Rough figures, taken from calculations and perturbed at random

wurtzite GaN in P63mc, Mg on Ga's site next to interstitial Be
functional: approximate DFT-HSE06
pair binding energy for Fermi energy at the conduction band edge (isolated defects minus complex): 1.56 eV

Si, $\mathrm{B_{Si}}$–$\mathrm{Au_{Si}}$ pair
functional: approximate DFT-HSE06
pair binding energy for $\mathrm{Au_{Si}}^{-}$ + $\mathrm{B_{Si}}^{-}$ ⇌ ($\mathrm{Au_{Si}}$-$\mathrm{B_{Si}}$)$^{2-}$ (isolated defects minus complex): -0.6 eV

4H-SiC, $\mathrm{Ga_{Si}}$–$\mathrm{F_{C}}$ pair
functional: approximate DFT-HSE06
pair binding energy for $\mathrm{F_{C}}^{3+}$ + $\mathrm{Ga_{Si}}^{-}$ ⇌ ($\mathrm{F_{C}}$-$\mathrm{Ga_{Si}}$)$^{2+}$ (isolated defects minus complex): 2.59 eV

monoclinic ZrO$_2$, $\mathrm{Si_{Zr}}$–$\mathrm{Hf_{Zr}}$ pair
functional: approximate DFT-HSE06
pair binding energy for $\mathrm{Hf_{Zr}}^{0}$ + $\mathrm{Si_{Zr}}^{0}$ ⇌ ($\mathrm{Hf_{Zr}}$-$\mathrm{Si_{Zr}}$)$^{0}$ (isolated defects minus complex): -0.41 eV

o-HfO$_2$ in Pca2$_1$, $\mathrm{Zr_{Hf}}$–$\mathrm{Mg_{Hf}}$ pair
functional: approximate DFT-HSE06
remark: the host may rearrange around Mg_Hf(0)
pair binding energy for neutral defects (isolated defects minus complex): 0.55 eV

Ge, $\mathrm{S_{Ge}}$–$\mathrm{As_{Ge}}$ pair
functional: approximate DFT-HSE06
pair binding energy for neutral defects (isolated defects minus complex): 0.9 eV

alpha-Al$_2$O$_3$, $\mathrm{H_{i}}$–$\mathrm{Zr_{Al}}$ pair
functional: approximate DFT-HSE06
pair binding energy for $\mathrm{Zr_{Al}}^{0}$ + $\mathrm{H_{i}}^{-}$ ⇌ ($\mathrm{Zr_{Al}}$-$\mathrm{H_{i}}$)$^{-}$ (isolated defects minus complex): 0.95 eV

cubic diamond (C), $\mathrm{S_{C}}$–$\mathrm{P_{C}}$ pair
functional: approximate DFT-HSE06
pair binding energy for $\mathrm{P_{C}}^{0}$ + $\mathrm{S_{C}}^{-}$ ⇌ ($\mathrm{P_{C}}$-$\mathrm{S_{C}}$)$^{-}$ (isolated defects minus complex): 2.13 eV

beta-Ga$_2$O$_3$, $\mathrm{Li_{i}}$–$\mathrm{S_{O}}$ pair
functional: approximate DFT-HSE06
pair binding energy for $\mathrm{S_{O}}^{0}$ + $\mathrm{Li_{i}}^{+}$ ⇌ ($\mathrm{S_{O}}$-$\mathrm{Li_{i}}$)$^{+}$ (isolated defects minus complex): 0.08 eV

Si2N2O in Cmc21, Al on Si's site next to O on N's site
functional: approximate DFT-HSE06
pair binding energy for $\mathrm{Al_{Si}}^{-}$ + $\mathrm{O_{N}}^{+}$ ⇌ ($\mathrm{Al_{Si}}$-$\mathrm{O_{N}}$)$^{0}$ (isolated defects minus complex): 1.49 eV

zinc-blende SiGe in F-43m, vacancy of Si next to interstitial F, an ordered alloy
functional: approximate DFT-HSE06
remark: v_Si–F_i(+1) can rearrange into a lower defect; F_i(+1) can rearrange into a lower defect; F_i can rearrange into a lower defect
pair binding energy for $\mathrm{V_{Si}}^{0}$ + $\mathrm{F_{i}}^{+}$ ⇌ ($\mathrm{V_{Si}}$-$\mathrm{F_{i}}$)$^{+}$ (isolated defects minus complex): 1.73 eV

quartz (SiO$_2$) in P3$_2$21, $\mathrm{P_{Si}}$–$\mathrm{C_{Si}}$ pair
functional: approximate DFT-HSE06
pair binding energy for Fermi energy at mid-gap (isolated defects minus complex): 0.5 eV